ML estimates (not calculations):

an ML model of a learned potential run on amorphous Ge10Te16S74 finished: density (d) = 2.90 g/cm³
an ML model of a learned potential run on amorphous Ge16Sb16S68 finished: density (d) = 3.07 g/cm³